Approximate values from a learned model for known or invented materials.

At the ML-r²SCAN+D3 level, melt-quenched amorphous Te₀.₅₁Ge₀.₂₉Ga₀.₁₁Si₀.₀₉ (remark: a learned potential made the glass) shows a predicted Eg excluding tail states of 1.12 eV. At the ML-r2SCAN level, C₁₉H₁₃BrO [P-1, No. 2] (at 300 K) shows an isotopically pure lattice thermal conductivity of 1.48 W/mK. According to ML-r²SCAN with HSE06 band edges, Br on O's site in K2(OH)Br [P21/m] (remark: further charges may be stable) has a (-1/0) acceptor level above the valence band of 3.38 eV. According to ML-optB86b-vdW, the Pt₂AuTe₆ (2-1-11) surface [P-31m, No. 162] has an electron work function of 4.90 eV. At the ML-LDA level, the ThGaSi (1 1 2) surface [P-4m2, No. 115] shows an electron work function of 3.95 eV. At the ML-r2SCAN level, Mg12PtIn3 [P4/mmm] shows a predicted bandgap of 0.00 eV. According to ML-r2SCAN, a neutral O monovacancy (VO) in Sr₄OsO₆ [R-3c, No. 167] (O-rich) has an E_f of 5.07 eV. According to ML-r2SCAN, a Ta₅Si₃/BeTe (001) Schottky contact has an interfacial energy γ of 1.66 J m-2. At the ML-r²SCAN+rVV10 with HSE06 band edges level, monolayer GaTe on Ru(0001) (remark: this method failed a lab check) shows an n-SBH of 0.75 eV. At the ML-r2SCAN level, the ScY₅Mn₃ (0001) surface [P6₃/mcm, No. 193] shows a surface energy of 1.12 J m-2. According to ML-r²SCAN+rVV10, C₇H₆Ta₂S₃ [P2₁/c, No. 14] has a hole eff. mass of 2.92 m_e. According to ML-r²SCAN+rVV10, Cmc21 Ge2ON2(110) on Cmc21 Ag2S3(110), fit 2 (remark: this method failed a lab check) has a work of separation of 0.80 J m-2.